ML estimates for possibly hypothetical materials (not calculations).

formula	space group	method	remark	result
Ir(111) on NaF(110) (rock salt structure)	-	ML-r²SCAN+rVV10	this method failed a lab check	contact angle 143 °
Cu2W2O7	P-1	ML-r²SCAN + SOC	-	r2SCAN+SOC band gap 1.07 eV
NiReF6	R-3	ML-r²SCAN+U shifted to the HSE06 gap	-	real part of the refractive index for E ∥ c at 589 nm 1.63
Na2Ce(PO4)2	P2_1/c	ML-r²SCAN + SOC	-	linear spin-splitting coefficient for holes 0.0000 eV Å
KSnPS4	P2_1/c	ML-DFT-HSE06	-	estimated Eg^SOC 2.52 eV
BaAlTaO5	C2/c	ML-r²SCAN shifted to the HSE06 gap	-	refractive index at a wavelength of 589 nm 1.94
Ca10Sn15Se16S24	P-1	ML-r²SCAN+rVV10 shifted to the HSE06 gap	-	photon energy hν at the 1 per micron onset of direct absorption 1.89 eV
Li4AlAsO6	C222_1	ML-DFT-r2SCAN	-	E_CB2 − E_CB1 2.20 eV